These calculated values have been blurred a little, so none is exact.

When the vacancy-Ca pair (VGa–CaGa) in β-Ga₂O₃ (remark: Ca_Ga–v_Ga(-3) may not be converged; Ca_Ga–v_Ga can rearrange into a lower defect) is treated with approximate PBE0, the transition level above valence band (-1/-3) is about 3.47 eV.
The transition level above valence band (0/-1) obtained with approximate DFT-HSE06 for a missing C atom (VC) in 4H-SiC is 2.48 eV.
The approximate PBE0 prediction for the transition level above valence band (+1/0) of the vacancy-Al pair (VSc–AlSc) in cubic Sc₂O₃ (remark: the host may rearrange around Al_Sc–v_Sc(+1)) is about 1.3 eV.
For reference, the approximate DFT-r2SCAN transition level above valence band (+1/-1) for a Si atom occupying an Al lattice site (SiAl) in theta-Al₂O₃ is about 5.7 eV.
Question: For a missing Mg atom (VMg) in periclase (MgO), what is the transition level above valence band (-1/-2) in approximate DFT-r2SCAN? Answer: about 0.74 eV.
Based on approximate DFT-HSE06, the transition level above valence band (-1/-2) for W on Hf's site next to interstitial O in HfZrO4 (Pc, an ordered alloy) is estimated at 3.60 eV.
Note on the vacancy-Ti pair (VO–TiZr) in baddeleyite (ZrO₂): transition level above valence band (+3/+2) with approximate DFT-r2SCAN is 0.4 eV.
Q: What is the approximate DFT-HSE06 transition level above valence band (-2/-3) for the vacancy-As pair (VSi–AsSi) in zinc-blende Si₀.₅Ge₀.₅ (F4̄3m, atomically ordered alloy) (remark: As_Si–v_Si(-2) can rearrange into a lower defect; As_Si–v_Si(-3) can rearrange into a lower defect)? A: 1.29 eV.
The table lists the approximate DFT-r2SCAN transition level above valence band (-1/-2) for the vacancy-Mg pair (VC–MgSi) in 4H-SiC as 2.59 eV.
Method: approximate DFT-r2SCAN; property: transition level above valence band (0/-1); structure: the vacancy-N pair (VS–NS) in 2H-WS₂ (P6₃/mmc); value: about 0.5 eV.
The short answer is that the approximate DFT-HSE06 transition level above valence band (+2/0) for a vacancy of O next to a vacancy of O in InGaZnO4 (P2/m, an ordered alloy) is 3.0 eV.
Density functional theory with approximate DFT-HSE06 puts the transition level above valence band (+1/-2) for the vacancy-Al pair (VZn–AlGa) in InGaZnO₄ (P2/m, atomically ordered alloy) (remark: the host may rearrange around Al_Ga–v_Zn(+1); a lower state of Al_Ga–v_Zn(+1) may be missing; Al_Ga–v_Zn can rearrange into a lower defect) at 1.7 eV.
